- monoclinic Cr4B7Au2O13F7 (Cc, No. 9): ML-r2SCAN+U mdh* 14.0 m_e
- triclinic C8H7Cl3O6MgS (P-1, No. 2): ML-r2SCAN+rVV10 mdh* 9.1 m_e
- monoclinic GdFeSi2O7 (P2_1/c, No. 14): ML-r2SCAN+U mdh* 9.2 m_e
- YLuSbPS6 (P1): ML-r2SCAN mdh* 2.28 m_e
- Ba4La2Fe4Co3O18 (C2/m): ML-r2SCAN+U mdh* 2.57 m_e
- monoclinic Ba2BNpO6 (P2/c, No. 13): ML-r2SCAN mdh* 10.9 m_e
- TlMnAs (P4/nmm): ML-r2SCAN+rVV10 mdh* 1.94 m_e
- triclinic C8H7F3O6CoS (P-1, No. 2): ML-r2SCAN+rVV10 mdh* 12.9 m_e
- triclinic C16H12F3AsO3 (P-1, No. 2): ML-r2SCAN+rVV10 mdh* 10.3 m_e
- triclinic CsRb2Cu2O5 (P1, No. 1): ML-r2SCAN+U mdh* 12.8 m_e
- GeGa(SO4)2 (C2/m): ML-r2SCAN mdh* 6.2 m_e
- orthorhombic BaSnSb2S6 (Pmn2_1, No. 31): ML-r2SCAN+rVV10 mdh* 1.64 m_e
- orthorhombic CaFe2OS2 (Pmmn, No. 59): ML-r2SCAN mdh* 10.9 m_e
- cubic BaNi3F8 (Pm-3m, No. 221): ML-r2SCAN mdh* 13.6 m_e
- triclinic NiMnTa4O12 (P1, No. 1): ML-r2SCAN+U mdh* 10.3 m_e
- orthorhombic RbRa2TaO5 (Immm, No. 71): ML-r2SCAN mdh* 7.2 m_e
- Tl2Fe(HPO3)2 (R-3m): ML-r2SCAN+U mdh* 20.9 m_e
- triclinic C7F11Cl3O (P-1, No. 2): ML-r2SCAN+rVV10 mdh* 11.9 m_e
- Al4HfO8 (Cmc21): ML-r2SCAN mdh* 7.3 m_e
- CaScF5 (Immm): ML-r2SCAN mdh* 8.6 m_e
- Mo6H8Cl2N4S2 (P21/c): ML-r2SCAN+rVV10 mdh* 5.0 m_e
- rhombohedral AlAgGePb3S10 (R-3m, No. 166): ML-r2SCAN+rVV10 mdh* 3.09 m_e
- orthorhombic Ca2SbN3 (Cmce, No. 64): ML-r2SCAN mdh* 2.08 m_e
- monoclinic TlMn2PuBr8 (P2/m, No. 10): ML-r2SCAN+rVV10 mdh* 8.6 m_e